Output of a DFT surrogate (not first-principles results):

| formula | method | remark | W$_{sep}$ [J m⁻²] |
|---|---|---|---|
| Ccce AuSn4(010) on Fddd RuGa2(111) | ML-r²SCAN+rVV10 | this method failed a lab check | 1.74 |
| Sm$_2$O$_2$Te(102)/CuBSe$_2$(101) stack | ML-r²SCAN+rVV10 | this method failed a lab check | 0.89 |
| Zn$_2$SnO$_4$(001) [spinel (100)]/RbLuO$_2$(10$\bar{1}$4) stack, lattice match 2 | ML-r²SCAN+rVV10 | this method failed a lab check | 1.44 |
| Rb$_2$Se$_3$(010)/Mg$_3$NF$_3$(100) stack | ML-r²SCAN+rVV10 | this method failed a lab check | 0.49 |
| Pmc21 AlGaN2(100) [wurtzite (11-20)] on P-6m2 GaSe(0001) | ML-r²SCAN+rVV10 | this method failed a lab check | 0.36 |
| TiAlN$_2$(001) [rock salt (100)]/BaO$_2$(110) stack | ML-r²SCAN+rVV10 | this method failed a lab check | 2.79 |
| LaPd$_3$(100)/Ba$_2$NF(0001) stack | ML-r²SCAN+rVV10 | this method failed a lab check | 1.32 |
| MgF$_2$(110)/BeO(10$\bar{1}$0) stack | ML-r²SCAN+rVV10 | this method failed a lab check | 0.78 |